Approximate values from a learned model for materials that may not exist (not first-principles results):

Calculations on Ni hopping between interstitial positions in orthorhombic nickel germanate (Pnma) (ion charge: 2, path: the easiest) with ML-r2SCAN+U on a learned potential's paths yield an Em of 0.84 eV.
Calculations on Sn vacancy hopping in monoclinic Ga2Sn7MoO19 (Cm) (ion charge: 2, path: the easiest) with ML-HSE06 on a learned potential's paths yield an Em of 2.40 eV.
Calculations on O vacancy hopping in orthorhombic tungsten pentoxide (Pmma) (path: the easiest) with ML-r2SCAN+U on a learned potential's paths yield an Em of 1.19 eV.
Calculations on O vacancy hopping in tetragonal Sr8ZrTi7O24 (I4mm) (ion charge: -2, path: the easiest) with ML-r2SCAN on a learned potential's paths yield an Em of 0.62 eV.
Calculations on Mg vacancy hopping in monoclinic MgSn(AsO4)2 (C2/m) (ion charge: 2, path: the easiest) with ML-r2SCAN on a learned potential's paths yield an Em of 1.95 eV.
With ML-r2SCAN on a learned potential's paths, we obtain for Zn hopping between interstitial positions in hexagonal Zn4InAlO7 (P63/mmc) (ion charge: 2, path: the easiest) an Em of 0.78 eV.
Calculations on N migration by the vacancy mechanism in Sr5Ca3Y2N5 (P4/mmm) (path: the easiest) with ML-r2SCAN on a learned potential's paths yield an Em of 1.78 eV.
Calculations on Li migration by the vacancy mechanism in LiAlO2 (Fd-3m) (charge: 2, path: the easiest) with ML-HSE06 on a learned potential's paths yield an Em of 0.52 eV.
Calculations on Te vacancy hopping in trigonal ruthenium ditelluride (P-3m1) (path: the easiest) with ML-r2SCAN+rVV10 on a learned potential's paths yield an Em of 1.53 eV.
Calculations on Se vacancy hopping in monoclinic KCuHfSe3 (P21/m) (ion charge: -2, path: the easiest) with ML-r2SCAN+rVV10 on a learned potential's paths yield an Em of 1.11 eV.
Calculations on Mg vacancy hopping in rhombohedral Mg2TiN2F2 (R-3m) (ion charge: 2, path: the easiest) with ML-HSE06 on a learned potential's paths yield an Em of 0.94 eV.
With ML-HSE06 on a learned potential's paths, we obtain for O vacancy hopping in trigonal barium peroxide (P-3m1) (ion charge: -2, path: the easiest) an Em of 0.85 eV.
Calculations on Ca vacancy hopping in cubic calcium peroxide (Pa-3) (ion charge: 2, path: the easiest) with ML-HSE06 on a learned potential's paths yield an Em of 1.29 eV.
Calculations on O vacancy hopping in orthorhombic platinum dioxide (Pbcn) (path: the easiest) with ML-r2SCAN on a learned potential's paths yield an Em of 2.15 eV.
Calculations on Te migration by the interstitial mechanism in BiLuTe3 (P2/m) (path: the easiest) with ML-HSE06 on a learned potential's paths yield an Em of 0.40 eV.
With ML-r2SCAN on a learned potential's paths, we obtain for Ga vacancy hopping in trigonal Sc5Zn2Ga4 (P-31m) (path: the easiest) an Em of 1.02 eV.
With ML-r2SCAN on a learned potential's paths, we obtain for Ca vacancy hopping in orthorhombic Ca2Rh3 (Cmce) (path: the easiest) an Em of 0.67 eV.
Calculations on Al vacancy hopping in monoclinic CuAl2(P2O7)2 (P21/c) (ion charge: 1, path: the easiest) with ML-r2SCAN on a learned potential's paths yield an Em of 2.36 eV.
With ML-r2SCAN+rVV10 on a learned potential's paths, we obtain for As migration by the vacancy mechanism in As2Te (P-3m1) (path: the easiest) an Em of 0.97 eV.
Calculations on B vacancy hopping in hexagonal ScHfTiB6 (P-6m2) (path: the easiest) with ML-r2SCAN on a learned potential's paths yield an Em of 2.29 eV.
With ML-r2SCAN on a learned potential's paths, we obtain for Pt vacancy hopping in monoclinic Cs3Bi2Te10Pt18Au2 (Pm) (path: the easiest) an Em of 1.39 eV.
With ML-HSE06 on a learned potential's paths, we obtain for Se hopping between interstitial positions in tetragonal MgCdSe2 (P-4m2) (path: the easiest) an Em of 0.42 eV.
Calculations on Ba vacancy hopping in monoclinic Ba12RhPd5 (C2/m) (path: the easiest) with ML-r2SCAN+rVV10 on a learned potential's paths yield an Em of 0.66 eV.
Calculations on Ca migration by the interstitial mechanism in Ca4Pt2O (I4/mmm) (charge: 2, path: the easiest) with ML-HSE06 on a learned potential's paths yield an Em of 0.46 eV.